Estimated by a model fitted to DFT

2H-tungsten disulphide [P6$_3$/mmc], vacancy–aluminum defect pair (V$_\text{W}$–Al$_\text{W}$); ML-predicted HSE; binding energy (positive if they attract) (Al_W(-2) + v_W(-1) → Al_W–v_W(-3)) 0.41 eV
rutile germanium oxide, gallium–carbon defect pair (Ga$_\text{Ge}$–C$_\text{O}$); ML-HSE; binding energy (positive if they attract) (C_O(-2) + Ga_Ge(-1) → C_O–Ga_Ge(-3)) -1.08 eV
zinc(II) oxide, phosphorus–chlorine defect pair (P$_\text{Zn}$–Cl$_\text{O}$); ML-predicted HSE; binding energy (positive if they attract) (Cl_O(+1) + P_Zn(+1) → Cl_O–P_Zn(+2)) -0.47 eV
monoclinic zirconium oxide [P2$_1$/c], cobalt–vacancy defect pair (Co$_\text{i}$–V$_\text{O}$); ML-HSE; binding energy (positive if they attract) (v_O(-1) + Co_i(-1) → v_O–Co_i(-2)) 1.12 eV
rutile stannic oxide [P4$_2$/mnm], gallium–iron defect pair (Ga$_\text{Sn}$–Fe$_\text{Sn}$); ML-estimated HSE; binding energy (positive if they attract) (Fermi level at the valence band's top) 0.1 eV
4H-carborundum, titanium–molybdenum defect pair (Ti$_\text{Si}$–Mo$_\text{C}$); ML-predicted HSE; binding energy (positive if they attract) (Mo_C(0) + Ti_Si(0) → Mo_C–Ti_Si(0)) 0.98 eV
elemental silicon, sodium–aluminum defect pair (Na$_\text{i}$–Al$_\text{Si}$); ML-estimated HSE; binding energy (positive if they attract) (Fermi level at the valence band's top) 0.57 eV
alpha-Al2O3 [R-3c], Cl on O's site next to Nb on Al's site; ML-HSE; binding energy (positive if they attract) (Cl_O(+1) + Nb_Al(-1) → Cl_O–Nb_Al(0)) 1.15 eV
gallium(III) arsenide, vacancy–lanthanum defect pair (V$_\text{Ga}$–La$_\text{Ga}$); ML-HSE; binding energy (positive if they attract) (Fermi level at the conduction band's bottom) 0.46 eV
Si2N2O [Cmc21], Cu on Si's site next to P on O's site; surrogate HSE; binding energy (positive if they attract) (Cu_Si(-2) + P_O(0) → Cu_Si–P_O(-2)) 1.49 eV
2H-molybdenum(IV) sulfide [P6$_3$/mmc], copper–tellurium defect pair (Cu$_\text{i}$–Te$_\text{S}$); estimated HSE; binding energy (positive if they attract) (Te_S(0) + Cu_i(0) → Te_S–Cu_i(0)) 0.04 eV
indium gallium zinc oxide [P2/m], lithium–bromine defect pair (Li$_\text{In}$–Br$_\text{O}$), an ordered alloy; ML-estimated HSE; binding energy (positive if they attract) (Br_O(+1) + Li_In(-1) → Br_O–Li_In(0)) 1.7 eV
monoclinic hafnium dioxide [P2$_1$/c], vacancy–lutetium defect pair (V$_\text{Hf}$–Lu$_\text{Hf}$); ML-HSE; binding energy (positive if they attract) (Lu_Hf(-1) + v_Hf(0) → Lu_Hf–v_Hf(-1)) 0.25 eV
cubic yttrium(III) oxide, oxygen–copper defect pair (O$_\text{i}$–Cu$_\text{i}$); ML-HSE; binding energy (positive if they attract) (Cu_i(-1) + O_i(-2) → Cu_i–O_i(-3)) -0.22 eV
gallium(III) antimonide, calcium–aluminum defect pair (Ca$_\text{Ga}$–Al$_\text{Ga}$); surrogate HSE; binding energy (positive if they attract) (Al_Ga(0) + Ca_Ga(-1) → Al_Ga–Ca_Ga(-1)) 0 eV
rutile titania [P4$_2$/mnm], manganese–silicon defect pair (Mn$_\text{i}$–Si$_\text{Ti}$); ML-estimated HSE; binding energy (positive if they attract) (Si_Ti(0) + Mn_i(+4) → Si_Ti–Mn_i(+4)) 0.57 eV